ordered Mg₀.₂₅Hg₀.₇₅As₄ (P2₁, #4), C_As center
functional: ML-DFT-HSE06
remark: further charges may be stable
transition level above valence band (0/-1): 0.1 eV

GeS₂ (Fdd2, #43), Al_Ge center
functional: ML-DD-RSH-CAM
remark: further charges may be stable
transition level above valence band (0/-1): 1.2 eV

La₂BaO₄ (Fd-3m, #227), Mg_La center
functional: ML-r2SCAN with HSE06 band edges
remark: further charges may be stable
transition level above valence band (0/-1): 1.1 eV

KC3Se4N3 (C2/m), N vacancy
functional: ML-DFT-HSE06
remark: further charges may be stable
transition level above valence band (0/-1): 1.4 eV

Pb₂BO₃Br (P321, #150), O_Br center
functional: ML-r2SCAN with HSE06 band edges
remark: further charges may be stable
transition level above valence band (0/-1): 1.3 eV

Ag₃CsSe₂ (Cm, #8), N_Se center
functional: ML-DFT-HSE06
remark: further charges may be stable
transition level above valence band (0/-1): 0.6 eV

PaGdBa₂O₆ (Fm-3m, #225), Li_Pa center
functional: ML-DFT-HSE06
remark: further charges may be stable
transition level above valence band (0/-1): 1.0 eV

Si₃Sb₄ (P6₃/m, #176), Hg_Si center
functional: ML-DFT-HSE06
remark: further charges may be stable
transition level above valence band (0/-1): 0.1 eV